Rough figures, taken from calculations and perturbed at random.

Modelling a pair made of a Te-on-As substitution and a N-on-As substitution in GaAs with approximate hybrid DFT (HSE06), one finds that the E_bind (positive means attraction) for neutral pair from neutral constituents is -0.38 eV.
Property: change in electron Schottky barrier height; system: substitutional P on Si site 1 of plane 5, with 4 Si nearest neighbors, in sample 17 of an amorphous Ti₀.₅₀Si₀.₅₀ contact to Si; approximate r2SCAN (Ansatz, on VASP's structure) value: -0.9 eV.
The charge-state transition level (0/2-) referenced to the VBM obtained with approximate PBE0 for a pair made of a Ga-on-Zr substitution and a Ga-on-Zr substitution in monoclinic ZrO₂ (#14) is about 1.73 eV.
For a pair made of a N-on-O substitution and a Li-on-Zn substitution in InGaZnO₄ (#10, ordered alloy phase) (remark: N_O(+4) may not be converged), the approximate PBE0 E_bind (positive means attraction) for Li_Zn⁻ + N_O⁴⁺ ⇌ (Li_Zn-N_O)³⁺ is about 1.08 eV.
What does approximate DFT (r2SCAN) give for the metastable charge-state transition level (-/2-) referenced to the VBM of a pair made of a H interstitial defect and a N monovacancy in beta-Si₃N₄ (#176)? about 3.45 eV.
The ΔE_seg (GaN bulk → interface) that approximate DFT (r2SCAN) assigns to the In-on-Al or In-on-Ga substitutional defect at the interface of AlN on (0001) GaN (2.85×10¹⁴ cm⁻²) is about -0.09 eV.
At the approximate hybrid DFT (HSE06) level, the E_bind (positive means attraction) for F_O⁻ + F_O⁺ ⇌ (F_O-F_O)⁰ for a pair made of a F-on-O substitution and a F-on-O substitution in HfSiO₄ (#141) (remark: F_O–F_O(0) has rearranged away from the named sites; the host may rearrange around F_O–F_O(0); the host may rearrange around F_O(-1)) is 1.00 eV.
Going by approximate DFT (r2SCAN), the ΔE_seg (InP bulk → interface) for the Ge-on-Ga or Ge-on-In substitutional defect at the interface of In₀.₅Ga₀.₅As on (001) InP (1.43×10¹⁴ cm⁻²) should be -0.06 eV.
Approximate r2SCAN+rVV10 separation work for Pnnm PtO2(100) on I4/mmm Ca4Bi2O(001): about 2.44 J m⁻².
The predicted migration barrier for 3D diffusion for interstitial Be diffusion in diamond-cubic C (2+ charge state), using approximate DFT (r2SCAN), is about 1.49 eV.
The approximate dielectric-dependent hybrid + SOC result for the valence band discontinuity ΔEv (positive if higher in the first layer) of the LaScO₃/Sr₀.₅Ba₀.₅TiO₃ interface, (001) orientation, at the in-plane lattice constant of Ba₀.₅Sr₀.₅TiO₃ is about -0.38 eV.
